Estimated by a model fitted to DFT

[ML-predicted HSE06] monoclinic HfO2, complex of Cd at a Hf site and Cu in place of one Hf atom (remark: shallow levels aren't counted): location of ε(0/-1) above the valence band edge = 0.85 eV